Estimates for ideal, clean interfaces

Within ML-r²SCAN+rVV10, CrB (021) on top of LaVO4 (001) (remark: this method failed a lab check: work of separation) is found to have a work of separation of 2.2 J m⁻².
Within ML-r²SCAN+rVV10, Sc3InN (111) on top of LaPt2 (111) is found to have a work of separation of 2.9 J m⁻².